Machine-learning estimates for known or invented materials:

[ML-r²SCAN] SnSiTe₃ (P-31m), neutral Te vacancy (V_{Te}), under tellurium-rich conditions: defect formation energy = 1.3 eV
[ML-r²SCAN] Ti₄Ni₁₅Ga (P4/mmm): predicted band gap = 0.0 eV
[ML-r²SCAN] ZrCoSb (P-62m): phonon-limited resistivity at 300 K = 90 μΩ cm
[ML-r²SCAN+rVV10 with HSE06 band edges] Fm-3m SrO(100) on R-3m LiCoO2(10-14): valence offset (film less substrate) = -0.2 eV
[ML-HSE] Sr3OS2 (C2/c), (31-2) surface, from the bulk band edges: ionization energy = 4.9 eV
[ML-r²SCAN+rVV10] NaRbCa₂Br₆ (R3): mean electron mass = 0.4 m_e
[ML-HSE06 + SOC] In0.75Ga0.25As/GaAs0.125Sb0.875 on In0.75Al0.25As(001) (remark: this method failed a lab check): electron barrier from the first layer into the second = 0.8 eV
[ML-HSE06 + SOC] In₀.₅₆₂₅Ga₀.₄₃₇₅As/In₀.₆₂₅Al₀.₁₂₅Ga₀.₂₅As heterojunction, (001) orientation, at the in-plane lattice constant of GaSb (remark: this method failed a lab check): electron barrier from the first layer into the second = 0.1 eV